Surrogate-model predictions

Task: estimate the ML-estimated r2SCAN+rVV10 result for I4/mmm VNi3(112) on a R-3m As(0001) substrate.
Answer: work of separation 2.04 J/m²

Q: What does ML-estimated r2SCAN+rVV10 give for P6_3/mmc Hf(10-11) on a Pm-3m ScPd3(100) substrate?
A: The work of separation is 4.71 J/m².

Q: What does ML-estimated r2SCAN+rVV10 give for P6_3/mmc Ti(0001) on a R-3m CuInO2(01-12) substrate (remark: this method failed a lab check: work of separation)?
A: The work of separation is 3.87 J/m².

Task: estimate the ML-estimated r2SCAN+rVV10 result for P2_13 PtAl(100) on an Imm2 SrSi6N8(100) substrate (remark: this method failed a lab check: work of separation).
Answer: work of separation 2.59 J/m²

Q: What does ML-estimated r2SCAN+rVV10 give for Cmcm DyCl3(001) on a Pnma SrSnO3(010) substrate?
A: The work of separation is 0.36 J/m².

Task: estimate the ML-estimated r2SCAN+rVV10 result for Fm-3m Rh(111) on a Fm-3m Co(110) substrate.
Answer: work of separation 4.29 J/m²

Task: estimate the ML-estimated r2SCAN+rVV10 result for Fm-3m Ir(110) on Pm-3m MgPd(111).
Answer: work of separation 4.2 J/m²

Q: What does ML-estimated r2SCAN+rVV10 give for the Mo(110)–rock salt-structured HfN(110) interface (remark: this method has passed no lab check, and failed one on pairs that react)?
A: The work of separation is 4.18 J/m².

Task: estimate the ML-estimated r2SCAN+rVV10 result for P6_3/mcm Zr5Al3C(10-10) on a Fm-3m Na2Se(110) substrate (remark: this method failed a lab check: work of separation).
Answer: work of separation 1.05 J/m²

Task: estimate the ML-estimated r2SCAN+rVV10 result for Pm-3m LaMg(110) on a P-3m1 Cs2PtC2(10-10) substrate (remark: this method failed a lab check: work of separation).
Answer: work of separation 0.27 J/m²

Q: What does ML-estimated r2SCAN+rVV10 give for P-6m2 MoC(10-10) on an I-42d MgSiAs2(100) substrate (remark: this method failed a lab check: work of separation)?
A: The work of separation is 2.04 J/m².

Task: estimate the ML-estimated r2SCAN+rVV10 result for C2/m CoGe(110) on a Fm-3m Al(111) substrate.
Answer: work of separation 3.2 J/m²

Task: estimate the ML-estimated r2SCAN+rVV10 result for P63/mmc Ru(0001) on Pnma Ni3B(001).
Answer: work of separation 5.03 J/m²

Q: What does ML-estimated r2SCAN+rVV10 give for the Sr(111)–ζ-Fe2N-structured Mo2C(111) interface (remark: this method has passed no lab check, and failed one on pairs that react)?
A: The work of separation is 2.16 J/m².

Task: estimate the ML-estimated r2SCAN+rVV10 result for P6_3mc AlN(11-20) on a Pcca BiGaO3(010) substrate.
Answer: work of separation 1.39 J/m²

Task: estimate the ML-estimated r2SCAN+rVV10 result for P2_1/m TiS3(10-1) on a R-3c GaF3(10-14) substrate.
Answer: work of separation 0.49 J/m²